# Surrogate-model predictions

We ran ML-HSE06 on MoTi$_3$S$_3$F$_9$ in P1 and found that its reflectance below the gap is 0.111. When InSrS$_2$ in R3m is calculated with ML-r2SCAN, the reflectance below the gap is 0.178.